formula; space group; method; electron-phonon resistivity at 300 K [micro-ohm cm]
Fe₁₅Co; #221; ML-PBEsol; 10
Sc3Ga2; P4/mbm; ML-PBEsol+SOC; 89
BaCo₃Ge₂; #194; ML-r2SCAN; 28
V₃La; #182; ML-r2SCAN; 170
Sb₃Cd₈; #166; ML-r2SCAN; 48
L21 ScAu₂Al; -; ML-r2SCAN; 36
La8PdAs3Te4; R-3m; ML-r2SCAN; 87
Pr2Ir9Ru6; P6/mmm; ML-r2SCAN; 56
BaNiIn; #11; ML-PBEsol+SOC; 61
Cu6TiNbTe8; P-4m2; ML-r2SCAN; 76
MnCo7; P21/c; ML-r2SCAN; 8
YPdGa6; P4/mmm; ML-r2SCAN; 25
Hf5ZnSb3; P63/mcm; ML-r2SCAN; 50
Ti₄GaZr₂; #63; ML-r2SCAN; 112
LaGeCr; #62; ML-r2SCAN; 155
HfTi2C3; P-3m1; ML-PBEsol+SOC; 13